| crystal | symmetry | theory | electron effective mass [m₀] |
|---|---|---|---|
| V4Zr3P10O7 | Fd-3m | ML-r2SCAN+U | 1.3 |